A fitted model's guesses:

| crystal | symmetry | case | method | remark | result |
|---|---|---|---|---|---|
| YVO4 | P21/c | (010) surface | ML-r2SCAN | - | predicted gap at face 3.53 eV |
| TiCo4Ge | P6/mmm | - | ML-r2SCAN | - | states at the Fermi level 0.73 per eV per atom |
| Ba2 Ca4 Cs2 Sb6 Sr1 | #115 | - | ML-DD-r2SCANH with spin-orbit coupling | - | excess of the least direct gap over the band gap by DD-r2SCANH 0.040 eV |
| ErGa2 on AlN(10-10) | - | - | ML-r2SCAN with HSE06 band edges | this method failed a lab check; 4f levels left out | hole barrier 3.18 eV |
| Ag5 La6 Zn1 | #65 | - | ML-r2SCAN | - | wavelength (dip in reflectance) 605 nm |
| Li2 S4 Sb1 Y1 | #166 | - | ML-vdW-DF3-opt2 | - | volume 20.2 Å³/atom |
| Ca3 P1 Sb1 | #127 | - | ML-r2SCAN+rVV10 | - | electron mass (along c) 0.33 m_e |
| Cu6Sn5 (110) on top of Ag3PO4 (110) | - | - | ML-r2SCAN+rVV10 | - | shortest distance across 1.98 Å |
| As2 Ga1 Zn1 | #5 | - | ML-r2SCAN and r2SCAN+rVV10 | - | highest polar longitudinal frequency 278 cm-1 |
| Ag1 Cu4 Zr15 | #123 | - | ML-r2SCAN | - | interband ε2 (1.25 eV) 42.2 |
| LuMg3V2CoB3 | R3m | - | ML-r2SCAN | - | largest atomic moment 1.18 μB |
| Al1 Ba3 La1 O6 | #167 | absolute temperature 300 K | ML-r2SCAN | - | median free path (heat carriers) 22.6 nm |
| BaTe (100)/RbNdSe2 (10-11) interface | - | - | ML-r2SCAN+rVV10 with HSE06 band edges | 4f levels left out | conduction offset (film less substrate) 0.25 eV |
| samarium(III) sulfide | #132 | absolute temperature 300 K | ML-r2SCAN | - | lattice thermal conductivity (c) 2.70 W/(m K) |
| Au1 Ga1 Pt1 Si1 | #36 | - | ML-r2SCAN | - | reflectance (650 nm) 53.3 % |
| Au1 S1 Sr2 | #63 | - | ML-r2SCAN+rVV10 | - | permittivity at 633 nm (ε1) 3.7 |